Values estimated by a neural network for known or invented materials

- EuNi$_{2}$Ge$_{2}$ in #139: ML-r2SCAN meta-GGA T$_{Debye}$ 305 K
- Sr$_{3}$Ga$_{2}$Si$_{3}$ in #63: ML-r2SCAN meta-GGA T$_{Debye}$ 329 K
- Ti$_{3}$H$_{2}$ in #71: ML-r2SCAN meta-GGA T$_{Debye}$ 498 K
- Mg$_{3}$In$_{2}$O$_{6}$ in #1: ML-r2SCAN meta-GGA T$_{Debye}$ 533 K
- Co$_{3}$Mn in #194: ML-r2SCAN meta-GGA T$_{Debye}$ 454 K
- Co$_{3}$Zr$_{3}$N in #227: ML-r2SCAN meta-GGA T$_{Debye}$ 443 K
- V$_{5}$Co$_{6}$Al in #65: ML-r2SCAN meta-GGA T$_{Debye}$ 560 K
- La$_{4}$Cu$_{3}$Ag in #25: ML-r2SCAN meta-GGA T$_{Debye}$ 137 K